Machine-learning estimates, not calculations

K₂O(110) [Fm-3m] on KCl(100) [Fm-3m] / ML-r2SCAN+rVV10 / work of separation 0.43 J m-2
Ru(0001) [P6₃/mmc] on ZrB₂(10-11) [P6/mmm] / ML-r2SCAN+rVV10 / work of separation 4.59 J m-2
Pm-3m LaSn3(100) on P4/mmm TiAl(001) / ML-r2SCAN+rVV10 / work of separation 3.24 J m-2
Ag(111) [Fm-3m] on Nb₅N₆(0001) [P6₃/mcm] / ML-r2SCAN+rVV10 / work of separation 1.84 J m-2
RbNdS₂(10-14) [R-3m] on CsAu(110) [Pm-3m] / ML-r2SCAN+rVV10 / work of separation 0.43 J m-2
Si-terminated La₂SiO₅(010)/CuZn(110) interface / ML-r2SCAN+rVV10 (remark: this method failed a lab check: a work of adhesion's change between two substrates) / work of separation 0.75 J m-2
PdCoO₂(0001) [R-3m] on Pd₃S(001) [Cmcm] / ML-r2SCAN+rVV10 / work of separation 3.46 J m-2
Pbcn V2C(110) on P4132 Ta3Al2C(110) / ML-r2SCAN+rVV10 / work of separation 5.19 J m-2
TiGa₃(001) [I4/mmm] on Sb(0001) [R-3m] / ML-r2SCAN+rVV10 / work of separation 1.28 J m-2
La₂O₃(0001) [P-3m1] on InGaO₃(0001) [P6₃/mmc] / ML-r2SCAN+rVV10 / work of separation 1.2 J m-2
HfRu(100) [Pm-3m] on SrSn₂As₂(0001) [R-3m] / ML-r2SCAN+rVV10 / work of separation 2.37 J m-2
Cs₂GeF₆(111) [Fm-3m] on CaSnO₃(0001) [R-3] / ML-r2SCAN+rVV10 / work of separation 0.46 J m-2
Pm-3n V3Ge(111) on Pm-3m MgPd(110) / ML-r2SCAN+rVV10 / work of separation 2.79 J m-2
In(110) [I4/mmm] on BiInO₃(010) [Pna2₁] / ML-r2SCAN+rVV10 (remark: this method failed a lab check: work of separation) / work of separation 0.88 J m-2
C(110) [Fd-3m] on LiCl(100) [Fm-3m] / ML-r2SCAN+rVV10 / work of separation 0.34 J m-2
Ca₄Sb₂O(001) [I4/mmm] on SrHCl(001) [P4/nmm] / ML-r2SCAN+rVV10 / work of separation 0.23 J m-2